Rough figures, taken from calculations and perturbed at random

Crystal & Space group & System & Functional & Remark & Result \\
\hline
HfZrO4 & Pc & F on O's site next to Sr on Hf's site, an ordered alloy & approximate HSE06 & - & energy lowering upon pairing, F_O(+1) + Sr_Hf(-2) → F_O–Sr_Hf(-1) 0.42 eV \\
wurtzite GaN & - & 1NN complex of substitutional C on the Ga site with a single H interstitial & approximate HSE06 & - & energy gain upon C_Ga(+1) + H_i(+1) → C_Ga–H_i(+2) 1.58 eV \\
silicon & - & interstitial F next to S substituting for Si & approximate HSE06 & - & E_B (neutral) 1.86 eV \\
zinc-blende CdTe & - & first-neighbour pair formed by Ag at a site normally held by Cd and the Te vacancy & approximate HSE06 & - & binding energy (positive if they attract) (between neutral defects) 0.8 eV \\
quartz (SiO2) & P3221 & vacancy of Si next to interstitial Li & approximate HSE06 & the host may rearrange around v_Si–Li_i(-1); the host may rearrange around v_Si(-2) & complex binding energy, v_Si(-2) + Li_i(+1) → v_Si–Li_i(-1) 3.92 eV \\
4H-SiC & P63mc & F_C-P_Si complex & approximate HSE06 & - & binding energy with the Fermi level at mid-gap 0.39 eV \\
monoclinic HfO2 & - & In_Hf-H_i complex & approximate HSE06 & - & energy gain upon In_Hf(0) + H_i(+1) → In_Hf–H_i(+1) 0.14 eV \\
zinc-blende BAs & - & boron vacancy beside arsenic on the boron site & approximate HSE06 & - & binding energy when E_F lies at the valence band's top 0.67 eV \\
θ-Al2O3 & - & complex of a gallium atom occupying an aluminum site and gallium at an aluminum site & approximate HSE06 & - & binding energy at E_F = the valence band's top 0.31 eV \\
beta-Ga2O3 & C2/m & Be_Ga-Ca_Ga complex & approximate HSE06 & the host may rearrange around Be_Ga–Ca_Ga(+1) & binding energy for E_F pinned at the host's own trapped hole's level 1.12 eV \\
bixbyite In2O3 & Ia-3 & Mg_In-Si_In pair & approximate HSE06 & the host may rearrange around Mg_In–Si_In(+2); the host may rearrange around Mg_In(+1) & binding energy (positive if they attract) (Mg_In(+1) + Si_In(+1) → Mg_In–Si_In(+2)) 0.7 eV \\
h-BN & P63/mmc & empty N lattice site and B at a site normally held by N side by side & approximate HSE06 & B_N–v_N(-2) has rearranged away from the named sites & energy released by the reaction B_N(-1) + v_N(-1) → B_N–v_N(-2) 0.77 eV \\